# Output of a DFT surrogate for real and hypothetical materials (not first-principles results)

Calculations on the (112) facet of La3O2F5 (Pnma) with ML-r2SCAN yield an ionization energy of 6.31 eV.

With ML-r2SCAN+rVV10, we obtain for the (0001) facet of CaGa2Se2S2 (R-3m) an ionization energy of 5.99 eV.

With ML-r2SCAN+rVV10, we obtain for the (0001) facet of Mg2Al2Se4S (P-3m1) an ionization energy of 5.16 eV.

Calculations on the (01-15) facet of LiDyS2 (R-3m) with ML-r2SCAN+rVV10 (remark: 4f levels left out) yield an ionization energy of 5.51 eV.

With ML-r2SCAN+D4, we obtain for the (001) facet of C12H17ClO3 (P-1) an ionization energy of 5.30 eV.

With ML-r2SCAN, we obtain for the (312) facet of NaMgZnAlTe4 (I-4) an ionization energy of 5.37 eV.

Calculations on the (0001) facet of TlLaS2 (R-3m) with ML-r2SCAN yield an ionization energy of 4.86 eV.

Calculations on the (21-31) facet of La6WO12 (R-3) with ML-r2SCAN yield an ionization energy of 5.47 eV.